Cs2BaO2 [#166], interstitial H atom (H(i)) | ML-HSE06 hybrid DFT (remark: further charges may be stable) | E(+1/0) - E_VBM 2.31 eV
RhIn/Ge(100) interface | ML-r2SCAN with HSE06 band edges (remark: this method failed a lab check) | barrier height ΦBn 0.64 eV